Approximate values from a learned model for real and hypothetical materials:

[ML-r2SCAN] CaBi₆O₄(AsO₄)₄ (P-1) (remark: without LO-TO splitting): top zone-centre optical mode = 850 cm^-1